Estimated by a model fitted to DFT

Task: estimate the ML-predicted r2SCAN+rVV10 result for a film of HfTe5(021) on Li3Sb(110) (remark: this method failed a lab check: work of separation).
Answer: work of separation 0.65 J/m²

Q: What does ML-predicted r2SCAN+rVV10 give for I4/mmm ZrH2(101) on I4/mcm Ta5Ge3(101)?
A: The work of separation is 2.69 J/m².

Q: What does ML-predicted r2SCAN+rVV10 give for a film of AuZn(111) on cubic PbTiO3(110) (remark: this method failed a lab check: work of separation)?
A: The work of separation is 1.16 J/m².

Q: What does ML-predicted r2SCAN+rVV10 give for P-3m1 BaMg2Bi2(0001) on Cmmm CdUO4(010)?
A: The work of separation is 0.93 J/m².

Q: What does ML-predicted r2SCAN+rVV10 give for a film of cubic ZnS(100) on Sb2S3(100)?
A: The work of separation is 0.36 J/m².

Q: What does ML-predicted r2SCAN+rVV10 give for TiAl(101) on fluorite-type SrF2(111) (remark: this method failed a lab check: a work of adhesion's change between two substrates)?
A: The work of separation is 0.49 J/m².

Task: estimate the ML-predicted r2SCAN+rVV10 result for a film of trigonal SiO2(01-11) on GaF3(10-14).
Answer: work of separation 1.72 J/m²

Task: estimate the ML-predicted r2SCAN+rVV10 result for a film of Tm(0001) on Ra(100).
Answer: work of separation 1.12 J/m²